Machine-learning estimates, not calculations

formula & functional & remark & interfacial work of separation [J/m²] \\
\hline
Co2MnSi(211) on top of TiSb2(110) & estimated r²SCAN+rVV10 & - & 2.7 \\
YOF(0001) on top of Cs2GeF6(111) & estimated r²SCAN+rVV10 & - & 0.2 \\
Sn(100) on top of Al(110) & estimated r²SCAN+rVV10 & - & 1.2 \\
trigonal La2O3(0001) on top of BaAgP(0001) & estimated r²SCAN+rVV10 & - & 0.4 \\
Cu(100) on top of Nb2O5(001) & estimated r²SCAN+rVV10 & this method failed a lab check: work of separation & 0.9 \\
ThN(100) on top of CoPt(001) & estimated r²SCAN+rVV10 & - & 3.3 \\
YMg(110) on top of Pd4S(100) & estimated r²SCAN+rVV10 & - & 4.1 \\
Rh(100) on top of AlF3(01-12) & estimated r²SCAN+rVV10 & this method failed a lab check: work of separation & 0.4 \\
Ni(111)/CaF2(110) interface & estimated r²SCAN+rVV10 & this method failed a lab check: a work of adhesion's change between two substrates & 0.6 \\
LaMg3(110) on top of BaPd(010) & estimated r²SCAN+rVV10 & - & 1 \\
Cu(100) on top of K2MgH4(001) & estimated r²SCAN+rVV10 & this method failed a lab check: work of separation & 0.7 \\
BaTe2(101) on top of MgGeAs2(100) & estimated r²SCAN+rVV10 & - & 0.9 \\
VB2(10-11) on top of YScO3(001) & estimated r²SCAN+rVV10 & this method failed a lab check: work of separation & 1.6 \\
CuSe2(101) on top of hexagonal Co(0001) & estimated r²SCAN+rVV10 & - & 2.5 \\
rhombohedral Ga2O3(0001) on top of Er2O2Se(0001) & estimated r²SCAN+rVV10 & - & 1.2 \\
HfSi2(010) on top of cubic BN(111)A & estimated r²SCAN+rVV10 & this method failed a lab check: work of separation & 3.1 \\